## TaRu on Si(111)
ML-r²SCAN results
specific interfacial energy: -0.2 J/m2

## MgCu2/N-terminated diamond(001) contact
ML-r²SCAN results
specific interfacial energy: 2.7 J/m2

## PdAs2/3C-SiC(110) contact
ML-r²SCAN results
specific interfacial energy: 2.2 J/m2

## CoGa3 on InAlAs2(001)
ML-r²SCAN results
specific interfacial energy: 0.8 J/m2

## VSn2 on ZnO(0001)
ML-r²SCAN results
specific interfacial energy: 0.0 J/m2

## CaMg2/InAs(001) contact
ML-r²SCAN results
specific interfacial energy: -1.3 J/m2

## HfGe/ZnSe(001) contact
ML-r²SCAN results
specific interfacial energy: 0.2 J/m2

## NbNi3/Si(111) contact, with Sr segregation
ML-r²SCAN results
specific interfacial energy: -0.1 J/m2

## ZrVSi/CdSe(10-10) contact
ML-r²SCAN results
specific interfacial energy: -0.1 J/m2

## VSi2/N-terminated diamond(001) contact
ML-r²SCAN results
specific interfacial energy: 3.3 J/m2

## HfAl3/GaN(000-1) contact
ML-r²SCAN results
specific interfacial energy: -0.4 J/m2

## PdCu3/AlP(110) contact
ML-r²SCAN results
specific interfacial energy: 0.8 J/m2

## NbN/AlGaAs2(110) contact
ML-r²SCAN results
specific interfacial energy: 0.5 J/m2

## Ti2Ga3/AlN(0001) contact
ML-r²SCAN results
specific interfacial energy: 2.1 J/m2

## FeSn/AlGaN2(10-10) contact
ML-r²SCAN results
specific interfacial energy: 2.3 J/m2

## PtZn on SiGe(001)
ML-r²SCAN results
specific interfacial energy: 0.4 J/m2